Estimated by a model fitted to DFT

ML-estimated HSE06 predicts that a complex of Si-site Li and Si-site P in α-quartz SiO2 has an Eb (Li_Si^{-} + P_Si^{+} -> (Li_Si-P_Si)^{0}, positive means attraction) of 2.06 eV. ML-HSE06 predicts that a complex of Al-site As and Al-site Be in α-Al2O3 has an Eb (Fermi level at the conduction band minimum, positive means attraction) of -0.57 eV. ML-predicted HSE06 predicts that a complex of Ag at a substitutional site and S at a substitutional site in diamond (C) has an Eb (Ag_C^{-} + S_C^{2+} -> (Ag_C-S_C)^{+}, positive means attraction) of 4.48 eV. ML-predicted HSE06 gives a complex of Ga-site Re and a N self-interstitial in hexagonal GaN an Eb (Fermi level at the valence band maximum, positive means attraction) of -1.31 eV.